## Ba2Cu14OsO13 (space group P63/m), neutral O vacancy, O-rich
ML-r2SCAN+U results
ΔEf: 2.92 eV

## amorphous B68H24As8 at 2.452 g/cm³
ML-r2SCAN+rVV10 results
remark: a learned potential made the glass
formation energy: 0.23 eV/atom